Crystal & Theory & Remark & Modulus of elasticity [GPa] \\
\hline
non-crystalline Hf$_{12.2}$Zr$_{10.6}$Ti$_{8.3}$Ta$_2$O$_{67}$ & ML-r2SCAN+rVV10 & a learned potential made the glass & 135 \\
amorphous cobalt-boron-phosphorus (70 at.% Co, 7 at.% B and 23 at.% P) & ML-DFT (r2SCAN) & a learned potential made the glass; the modulus is about 15% above a fully relaxed glass's & 173 \\
non-crystalline manganese-silicon-carbon (5 at.% Mn, 79 at.% Si and 16 at.% C, mass density 2.130 g cm⁻³) & ML-r2SCAN+rVV10 & a learned potential made the glass & 109 \\
amorphous Si57P15Zn14Ca14 oxide & ML-r2SCAN+rVV10 & a learned potential made the glass & 60 \\
non-crystalline germanium-antimony-selenium (14 at.% Ge, 45 at.% Sb and 41 at.% Se) & ML-r2SCAN+rVV10 & a learned potential made the glass & 25.1 \\
amorphous Nb94Ti6 oxide & ML-r2SCAN+rVV10 & a learned potential made the glass & 66 \\
non-crystalline Ta$_{19.6}$Lu$_{7.1}$Y$_{5.5}$O$_{67.8}$ & ML-r2SCAN+rVV10 & a learned potential made the glass & 101 \\
non-crystalline Si$_{20.8}$Sr$_{13.1}$Al$_{4.6}$O$_{61.5}$ & ML-r2SCAN+rVV10 & a learned potential made the glass & 66 \\